Task: estimate the ML-r2SCAN+rVV10 result for Au(001) in contact with ZrC(001) (remark: this method failed a lab check).
Answer: work of separation 2.20 J/m²